Rb<sub>2</sub>SiSe<sub>3</sub>(001) surface [I4mm] by ML-r2SCAN+rVV10 → surface energy 0.26 J/m2
zirconium rhodium boride (Zr<sub>11</sub>Rh<sub>5</sub>B<sub>26</sub>) [P-6m2], (10-12) face by ML-r2SCAN → r2SCAN-calculated adsorption energy E<sub>ads</sub> for OH -2.08 eV
platinum tantalum niobium oxide (PtTaNbO<sub>6</sub>) [P1] by ML-r2SCAN+U → m<sub>e</sub>* 1.11 m_e
Y3CuGe3 [P3121] by ML-r2SCAN+rVV10 → predicted electronic band gap 0.00 eV
MoO<sub>2</sub> (001) (P4<sub>2</sub>/mnm)/CsGeI<sub>3</sub> (11-20) (R3m) interface by ML-r2SCAN+rVV10 (remark: this method failed a lab check) → W<sub>sep</sub> 0.44 J/m2
barium radium hafnium nitride (BaRaHf<sub>14</sub>N<sub>20</sub>) [Pc], neutral Hf vacancy (V<sub>Hf</sub>), hafnium-rich environment by ML-r2SCAN → formation energy E<sub>f</sub> 9.03 eV
intermetallic La<sub>5</sub>In<sub>2</sub>Sn [I4/mcm] by ML-r2SCAN → shear elastic modulus 19.7 GPa
Ac₄AgSnO [No. 63] by ML-r2SCAN → unscreened plasma frequency 2.01 eV
lanthanum molybdenum oxide (LaMoO<sub>5</sub>) [P2<sub>1</sub>/c], O antisite on the La site (O<sub>La</sub>), at the chemical potential limit most favorable to the defect by ML-r2SCAN with HSE06 band edges (remark: further charges may be stable) → defect formation energy at mid-gap 3.77 eV
lead manganese titanium oxide (Pb<sub>16</sub>MnTi<sub>15</sub>O<sub>48</sub>) [Fm-3m], neutral O vacancy (V<sub>O</sub>), oxygen-rich environment by ML-r2SCAN → formation energy E<sub>f</sub> 3.88 eV
Tl<sub>3</sub>Al/ZrO<sub>2</sub> by ML-r2SCAN (remark: a learned potential made the glass) → work per unit area to separate the interface without relaxation 0.83 J/m2
yttrium nickel indium oxide (YNi<sub>2</sub>InO<sub>7</sub>) [Imma] by ML-r2SCAN, quasi-harmonic to first order → direction-averaged linear expansion coefficient α<sub>L</sub>(300 K) computed with the r2SCAN functional 8.0 ×10⁻⁶ K⁻¹
BaTiO<sub>3</sub> (100) (Amm2) grown on ZnTe (110) (F-43m) by ML-r2SCAN+rVV10 with HSE06 band edges → valence band step from ZnTe to BaTiO<sub>3</sub> -2.46 eV
ZrGe<sub>2</sub> (010) (Cmcm) on BaO (100) (Fm-3m) by ML-r2SCAN+rVV10 with HSE06 band edges (remark: this method failed a lab check) → n-type Schottky barrier 0.20 eV
ordered VFeCo<sub>3</sub>Mo<sub>0.5</sub>W<sub>0.5</sub> [P4mm] by ML-r2SCAN → compression modulus 212 GPa
ordered Mg<sub>0.25</sub>Zn<sub>0.75</sub>As [P2<sub>1</sub>] by ML-r2SCAN → high-frequency dielectric constant ε<sub>∞</sub> (r2SCAN) 14.7